Properties predicted by machine learning for possibly hypothetical materials

- amorphous As9Se61S30: ML-r²SCAN+rVV10 (remark: a learned potential made the glass) Young's modulus of elasticity 11.0 GPa
- parabrandtite (Ca2Mn(AsO4)2·2H2O), 300 K: ML-r²SCAN+U phonon thermal conductivity of the isotopically pure crystal 3.4 W/mK
- monoclinic Li5NbO5 (#12): ML-r²SCANh εs 24.0
- a-(SiO2)0.537(TiO2)0.411(Al2O3)0.053: ML-r²SCAN with HSE06's shift (remark: a learned potential made the glass; this method failed a lab check) predicted Tauc optical gap 4.55 eV
- orthorhombic La2GeP (#63): ML-r²SCAN+rVV10 ωp 2.43 eV
- a-Ag12Se48S40 (at.%): ML-r²SCAN+rVV10 (remark: a learned potential made the glass) per-atom formation energy 0.13 eV per atom
- Co2FeAl(110) [Fm-3m]/Cu2CdSiS4(010) [Pmn21] contact: ML-r²SCAN+rVV10 with HSE06 band edges (remark: this method failed a lab check) Schottky barrier height for electrons 1.11 eV
- ZrCl2 homobilayer: ML-r²SCAN+rVV10 (remark: this method failed a lab check) interlayer separation energy 0.251 J m-2
- In0.1875Al0.625Ga0.1875N/In0.0625Al0.3125Ga0.625N on AlN(0001): ML-HSE06 + spin-orbit coupling (remark: this method failed a lab check) CBO (In0.0625Al0.3125Ga0.625N − In0.1875Al0.625Ga0.1875N) 0.06 eV
- orthorhombic SrAl2O4 (#70), V_{O}: ML-r²SCAN+rVV10 with HSE06 band edges (remark: further charges may be stable) (0/-1) charge transition level above the VBM 6.17 eV
- Fm-3m RbCl(100) on P4mm BaTiO3(100): ML-r²SCAN+rVV10 (remark: this method failed a lab check) work of interfacial separation 0.59 J m-2
- trigonal SrAl4Si2Te3 (#164): ML-r2SCAN shear modulus G 23.0 GPa
- Sr2CoNbO6 (C2/m): ML-r²SCAN+U effective hole mass 3.2 m_0
- I4/mmm CaO2(001) on I4/mcm Mo2B(101): ML-r²SCAN+rVV10 (remark: this method failed a lab check) work of interfacial separation 5.82 J m-2
- In0.375Ga0.625As0.25P0.75–In0.375Al0.625As0.75Sb0.25 heterointerface grown on In0.3125Ga0.6875Sb(001): ML-HSE06 + spin-orbit coupling (remark: this method failed a lab check) VBO (In0.375Ga0.625As0.25P0.75 − In0.375Al0.625As0.75Sb0.25) 0.07 eV
- orthorhombic Sc6Co2Cu (#71): ML-r2SCAN K0 77 GPa